Sr6V7O16 in I-43d by ML-DFT-r2SCAN → net spin moment 0.023 μB/atom
Bi2PtIn8 in P4/mmm by ML-DFT-r2SCAN → B/G 3.33
B12H16CdS2O8 in C2/m by ML-DFT-HSE06 → estimated band-gap energy (incl. SOC) 4.98 eV
LiTlZnS2 in I-4m2, missing thallium atom, at the chemical potential limit most favorable to the defect by ML-r2SCAN+rVV10 with HSE06 band edges (remark: further charges may be stable) → formation energy (charge -1, Fermi level at VBM) 1.23 eV